Machine-learning estimates, not calculations

monoclinic hafnium oxide [P2₁/c], Cu_Hf-Feᵢ complex
functional: ML-estimated HSE06 hybrid DFT
remark: shallow levels aren't counted
(+/0) CTL above the VBM: 2.02 eV

tetragonal strontium titanate, migration of the Ge interstitial, q=0
functional: surrogate r2SCAN meta-GGA
migration barrier: 1.04 eV

cubic gallium antimonide, Ga_Sb-Sn_Ga complex
functional: surrogate HSE06 hybrid DFT
remark: shallow levels aren't counted
(0/-) CTL above the VBM: 0.04 eV

wurtzite beryllium oxide, migration of the Ta interstitial, q=+1
functional: ML-estimated r2SCAN meta-GGA
migration barrier: 1.92 eV

YOF [R-3m], As migration by the interstitial mechanism, rhombohedral, charge -1
functional: ML-estimated r2SCAN meta-GGA
migration barrier: 1.65 eV

sinoite (disilicon dinitride oxide), Ge_Si-Ta_Si complex
functional: ML-predicted HSE06 hybrid DFT
pairing energy (positive = bound) for (Ge_Si–Ta_Si)′′ formed from Ge_Si′′ + Ta_Si×: 0.97 eV

ordered Hf₀.₅Zr₀.₅O₂ [Pc], In_Hf-Re_Zr complex, ordered alloy
functional: ML-HSE06 hybrid DFT
pairing energy (positive = bound) for (In_Hf–Re_Zr)• formed from In_Hf′ + Re_Zr••: 0.45 eV

tetragonal zirconia, migration of the Ni interstitial, q=0
functional: ML-r2SCAN meta-GGA
migration barrier: 1.24 eV

3C-silicon carbide, migration of the Zr interstitial, q=+1
functional: surrogate HSE06 hybrid DFT
migration barrier: 1.94 eV

wurtzite aluminum nitride, vacancy-mediated Re diffusion on the Al sublattice, q=+1
functional: ML-predicted r2SCAN meta-GGA
migration barrier: 3.09 eV

rutile germanium dioxide [P4₂/mnm], Be_Ge-Cu_Ge complex
functional: ML-predicted HSE06 hybrid DFT
pairing energy (positive = bound) for (Be_Ge–Cu_Ge)′′ formed from Be_Ge′ + Cu_Ge′: 0.66 eV

low quartz (silica), Ca_Si-Feᵢ complex
functional: ML-HSE06 hybrid DFT
pairing energy (positive = bound) for (Ca_Si–Feᵢ)• formed from Ca_Si× + Feᵢ•: 3.16 eV